Output of a DFT surrogate for materials that may not exist (not first-principles results):

InxGa1−xSb (x = 0.25)/GaSb interface, coherently strained to (001)-oriented InAs / ML-HSE06 + SOC (remark: this method failed a lab check) / conduction band offset (second layer relative to the first layer) 0.12 eV
Te-Si-Ge glass (16 at.% Si and 8 at.% Ge, balance Te) / ML-r2SCAN+D3 (remark: a learned potential made the glass) / form. energy 0.06 eV/atom
Pt16Se7 [I-43m], (110) surface / ML-DFT (r2SCAN) / CH3 adsorption energy using the regularized-restored SCAN (r²SCAN) functional 0.36 eV
K2Tb6CuSnSe8 [Cmcm] / ML-r2SCAN+rVV10 / shear modulus of elasticity 31.2 GPa
BiAlxSc1−xO3 (x = 0.75)/KTaxNb1−xO3 (x = 0.5) interface, coherently strained to (001)-oriented LaAl0.75Y0.25O3 / an ML model of a dielectric-dependent hybrid + SOC (remark: this method failed a lab check) / conduction band offset (second layer relative to the first layer) -0.61 eV
Dy3CuSnSe7 [P63] / ML-DFT (r2SCAN) (remark: 4f levels left out) / estimated band gap 1.37 eV
K2LiInAs2 [Cmce], As on Li's site / ML-hybrid DFT (HSE06) (remark: further charges may be stable) / (-1/0) CTL above the VBM 1.36 eV
Ag2MgBr4 [Cmmm], Co on Mg's site, in the growth that favours it most / ML-r2SCAN with HSE06 band edges (remark: further charges may be stable) / midgap formation energy 0.26 eV
Ba3ZnO4 [R-3c], cesium-for-barium substitution / an ML model of the study of a defect (r2SCAN, against HSE06's band edges, with one trapped carrier's self-interaction removed) (remark: further charges may be stable) / defect formation energy E_f (EF at midgap, most favorable chemical potentials) -0.27 eV
K3Na3N2O8 [Pbcn] / ML-DFT (r2SCAN) (remark: without LO-TO splitting) / highest optical phonon frequency at Γ 1203 cm⁻¹
SiSe2(110) [I-42d], from the bulk band edges / ML-r2SCAN+rVV10 / E_vac − E_VBM 6.89 eV
Cs4CuAlTe4 [I222], (010) surface / ML-DFT (r2SCAN) / E_vac − E_VBM 2.74 eV
Ge-Se-Sb glass (29 at.% Se and 17 at.% Sb, balance Ge) / ML-r2SCAN with HSE06's shift (remark: a learned potential made the glass; this method failed a lab check) / estimated Tauc gap 0.41 eV
SrAu3Sn [I4mm] / ML-DFT (r2SCAN) / shear modulus of elasticity 13.5 GPa
Y3TcC4 [Immm] / ML-DFT (r2SCAN) / estimated band gap 0.00 eV
amorphous Ge63Nb28Ti9 oxide / ML-r2SCAN+rVV10 (remark: a learned potential made the glass) / elastic modulus (E) 52.5 GPa